Estimated by a model fitted to DFT

With ML-r2SCAN+rVV10, we obtain for ScPt3(100) grown on cubic SrZrO3(110) (remark: this method failed a lab check: work of separation) a work per unit area to separate the interface into two free surfaces of 1.9 J m-2. Calculations on PtTe(0001) grown on KInTe2(110) with ML-r2SCAN+rVV10 (remark: this method failed a lab check: work of separation) yield a work per unit area to separate the interface into two free surfaces of 0.3 J m-2. With ML-r2SCAN+rVV10, we obtain for Ba2ZrS4(001) grown on Sr3GeO(010) a work per unit area to separate the interface into two free surfaces of 1 J m-2. Calculations on SiGe(110) grown on FeSe2(101) with ML-r2SCAN+rVV10 yield a work per unit area to separate the interface into two free surfaces of 1.5 J m-2. Calculations on Zr(0001) grown on Zr2InN(0001) with ML-r2SCAN+rVV10 yield a work per unit area to separate the interface into two free surfaces of 3.9 J m-2. With ML-r2SCAN+rVV10, we obtain for Fm-3m ThP(100) on P42/mnm TiO2(100) (remark: this method failed a lab check: work of separation) a work per unit area to separate the interface into two free surfaces of 1.4 J m-2. Calculations on Nb(110) grown on NbPd3(101) with ML-r2SCAN+rVV10 yield a work per unit area to separate the interface into two free surfaces of 4.2 J m-2. With ML-r2SCAN+rVV10, we obtain for CoGe2(201) grown on Ta2AlC(0001) a work per unit area to separate the interface into two free surfaces of 4.5 J m-2. Calculations on PtAs2(100) grown on RuP2(101) with ML-r2SCAN+rVV10 yield a work per unit area to separate the interface into two free surfaces of 3 J m-2. With ML-r2SCAN+rVV10, we obtain for NiSb2(010) grown on ScB2(11-20) a work per unit area to separate the interface into two free surfaces of 2 J m-2. Calculations on P-1 Bi4O7(100) on P-3m1 Pr2O3(0001) with ML-r2SCAN+rVV10 yield a work per unit area to separate the interface into two free surfaces of 1.7 J m-2. With ML-r2SCAN+rVV10, we obtain for Be(0001) grown on LaMg3(100) a work per unit area to separate the interface into two free surfaces of 2.3 J m-2.